Estimates, from a fitted model

Columns: ML-estimated lattice thermal conductivity [W/(m K)]; ML-estimated maximum zone-centre phonon frequency [cm^-1]; ML-estimated modulus of rigidity [GPa]; ML-estimated thermal conductivity [W/(m K)]
Ag3Dy2RbSe5, 0.79 203 22.5 0.63
neodymium praseodymium scandium antimonide (Nd0.9Pr0.1Sc0.9Sb), 3.63 217 36.7 4.5
cadmium aluminum phosphide (CdAlP), 3.57 380 33.0 4.0
KAlTe2, 1.21 334 12.3 1.2
CdPRu, 3.07 386 58 13
cobalt molybdenum sulfide (CoMo3S4), 5.6 420 46.5 3.5
zirconium chromium selenide (ZrCr2Se4), 1.95 284 30.4 1.2
Zn3Hg2SeS4, 1.28 345 24.3 1.0
La0.89Fe4Sb11.419Ge0.601, 1.41 252 57 1.7
NOPdSb, 10.1 819 30.7 8
Yb0.94Fe4Sb12.03Bi0.04, 1.22 259 53 1.5
cerium cobalt iron antimonide (Ce0.91Co0.16Fe3.84Sb11.97), 1.50 260 58 1.8
Co0.3Sr2.7SiO, 1.52 451 31.1 1.0
europium iron ruthenium antimonide (Eu0.96Fe3.8Ru0.2Sb11.94), 1.54 254 53 1.6
beryllium silver arsenide (BeAgAs), 2.79 423 38.7 3.2
InGeTe2.76S0.24, 0.88 328 14.5 0.62